Machine-learning estimates, not calculations

| compound | theory | remark | work of separation [J/m²] |
|---|---|---|---|
| hexagonal Ti(10-11)/anti-PbCl2-type Cs<sub>2</sub>S(100) interface | ML-predicted r2SCAN+rVV10 | this method failed a lab check: work of separation | 0.84 |